At room temperature the ML-estimated elastic constant C33 of AuN3 is approximately 124 GPa.